# Approximate values from a learned model for real and hypothetical materials

Compound	Functional	Remark	Work of separation W_sep [J m-2]
Ba3As2O8(0001) [R-3m] grown on LaRh(010) [Cmcm]	ML-r2SCAN+rVV10	this method failed a lab check	0.83
Cmcm ScGe(001) on P21/c NdSe2(100), fit 2	ML-r2SCAN+rVV10	this method failed a lab check	0.96
ScN(100) [Fm-3m] grown on AgLaOS(102) [P4/nmm]	ML-r2SCAN+rVV10	this method failed a lab check	1.11
NdTe(100) [Fm-3m] grown on AlInN2(010) [Pmc2_1] [wurtzite (10-10)]	ML-r2SCAN+rVV10	this method failed a lab check	1.71
SrGa4(112) [I4/mmm] grown on BaNiF6(11-20) [R-3m]	ML-r2SCAN+rVV10	this method failed a lab check	2.58
TlF(100) [Pbcm] grown on ZnSiAs2(110) [I-42d]	ML-r2SCAN+rVV10	this method failed a lab check	0.25
BaSiN2(010) [Cmce] grown on GeS(100) [Pnma]	ML-r2SCAN+rVV10	this method failed a lab check	0.45
F-43m CdS(110) on P41212 TeO2(110)	ML-r2SCAN+rVV10	this method failed a lab check	0.45
PaAs(100) [Fm-3m] grown on Li(100) [Im-3m]	ML-r2SCAN+rVV10	this method failed a lab check	1.27
KCl(100) [Fm-3m] grown on FeAs2(010) [Pnnm]	ML-r2SCAN+rVV10	this method failed a lab check	0.21
KF(100) [Fm-3m] grown on WSe2(0001) [P6_3/mmc]	ML-r2SCAN+rVV10	this method failed a lab check	0.24
Cmcm DyCl3(021) on R-3m KPrTe2(10-14)	ML-r2SCAN+rVV10	this method failed a lab check	0.30